Compound & Space group & Functional & Remark & Result \\
\hline
CsYbTiPo₂O₁₀ & Cmmm, no. 65 & ML-r2SCAN+U shifted to the HSE06 gap & - & onset of direct absorption at 10 per μm 3.1 eV \\
HoBi₂O₄Br & P4/mmm, no. 123 & ML-r²SCAN & - & hole density of states mass 2.0 m_e \\
YAlTe2 & Pm & ML-r2SCAN with spin–orbit coupling & - & r2SCAN gap with the coupling 0.1 eV \\
Mg₂Cu₉Ag & P4/mmm, no. 123 & ML-r²SCAN & - & interband ε2 (1 eV) 7 \\
Cr₂MnSiN & P3, no. 143 & ML-r²SCAN & - & plasmonic quality −ε1/ε2 at 633 nm 0.0 \\
CdSiTeO₆ & P-31c, no. 163 & ML-r2SCAN with spin–orbit coupling & - & conduction spin splitting 0 meV \\
Rh₂Se₃ & C2/c, no. 15 & ML-r2SCAN+rVV10 & - & cohesive energy with spin-orbit coupling 4.2 eV/atom \\
a-HfSiON (18.8 at.% Hf, 15.3 at.% Si, 61.3 at.% O and 4.6 at.% N) & - & ML-r2SCAN with HSE06's shift & a learned potential made the glass; this method failed a lab check & refractive index at 633 nm 1.87 \\